Estimated by a model fitted to DFT

Pnma Ir2Si(010) on a Cmcm ScGe(010) substrate by ML-predicted r2SCAN+rVV10 → work of separation 3.2 J/m^2